Machine-learning estimates, not calculations

4H-SiC (P63mc), F on C's site next to interstitial Cl; ML-estimated DFT-HSE06 (remark: shallow levels aren't counted); transition level below conduction band (0/-1): 0.17 eV